formula, space group, system, theory, result
Si₅Au, P4/mmm, (110) face, ML-r2SCAN, work function 4.71 eV
Ti₈Os₄Ir₈Ge₃Si₅, R3m, -, ML-HSE06, predicted band gap 1.24 eV